Estimated by a model fitted to DFT

| Crystal | Theory | Remark | Work of separation [J/m²] |
|---|---|---|---|
| tetragonal WSi₂(110) on top of cubic C(111) | ML-r²SCAN+rVV10 | this method failed a lab check: work of separation | 5.57 |
| AgMg(110) on TaN-ended Ta2N(11−21) (ε-Fe2N structure) | ML-r²SCAN+rVV10 | this method has passed no lab check, and failed one on pairs that react | 2.31 |
| cubic ScPt(110) on top of tetragonal Ni₃P(101) | ML-r²SCAN+rVV10 | - | 3.06 |
| cubic TaC(100) on top of tetragonal HfSiS(001) | ML-r²SCAN+rVV10 | - | 0.73 |